Estimates from a network trained on simulations (not calculations).

bcc Ta(110) contact on rhombohedral KLaTe₂(101̄4) by ML-r2SCAN+rVV10 with HSE06 band edges (remark: this method failed a lab check) -> electron barrier height 0.28 eV
Pm-3m AuZn(110) on Pm-3m CsPbF3(100) by ML-r2SCAN+rVV10 with HSE06 band edges (remark: this method failed a lab check) -> electron barrier height 1.70 eV
TiSi₂(010) (Cmcm) contact on hexagonal BN(0001) by ML-r2SCAN+rVV10 with HSE06 band edges (remark: this method failed a lab check) -> electron barrier height 1.75 eV
hexagonal Cd(101̄0) contact on half-Heusler LiZnN(110) by ML-r2SCAN+rVV10 with HSE06 band edges (remark: this method failed a lab check) -> electron barrier height 0.57 eV
hexagonal MnSb(101̄0) contact on monoclinic Cu₂SnS₃(010) by ML-r2SCAN+rVV10 with HSE06 band edges (remark: this method failed a lab check) -> electron barrier height 0.00 eV
hexagonal Hf(0001) contact on GaSe(0001) (P6₃/mmc), coincidence cell 2 by ML-r2SCAN+rVV10 with HSE06 band edges (remark: this method failed a lab check) -> electron barrier height 1.31 eV
cubic TiN(100) contact on kesterite Cu₂ZnGeTe₄(001) by ML-r2SCAN+rVV10 with HSE06 band edges (remark: this method failed a lab check) -> electron barrier height 0.05 eV
cubic V₃Sn(100) contact on tetragonal CuAlS₂(110) by ML-r2SCAN+rVV10 with HSE06 band edges (remark: this method failed a lab check) -> electron barrier height 1.40 eV
C40 NbGe₂(101̄0) contact on orthorhombic ScAlN₂(100) [wurtzite (11-20)] by ML-r2SCAN+rVV10 with HSE06 band edges (remark: this method failed a lab check) -> electron barrier height 1.84 eV
hexagonal VB₂(101̄1) contact on rhombohedral MnTiO₃(0001) by ML-r2SCAN+rVV10 with HSE06 band edges (remark: this method failed a lab check) -> electron barrier height 1.66 eV
fcc Ag(111) contact on rhombohedral NaNO₃(0001) by ML-r2SCAN+rVV10 with HSE06 band edges (remark: this method failed a lab check) -> electron barrier height 1.05 eV
rock-salt PaAs(100) contact on cubic CaSe(100) by ML-r2SCAN+rVV10 with HSE06 band edges (remark: this method failed a lab check) -> electron barrier height 0.65 eV
η′-Cu₆Sn₅(001) contact on mullite-type Bi₂Al₄O₉(001) by ML-r2SCAN+rVV10 with HSE06 band edges (remark: this method failed a lab check) -> electron barrier height 1.34 eV
L12 NbRh₃(100) contact on tetragonal SrTiN₂(001) by ML-r2SCAN+rVV10 with HSE06 band edges (remark: this method failed a lab check) -> electron barrier height -0.09 eV
α-V₂C(010) contact on cubic CdS(110) by ML-r2SCAN+rVV10 with HSE06 band edges (remark: this method failed a lab check) -> electron barrier height 0.06 eV
fcc Cu(110) contact on cubic Ge(100) by ML-r2SCAN+rVV10 with HSE06 band edges (remark: this method failed a lab check) -> electron barrier height 0.63 eV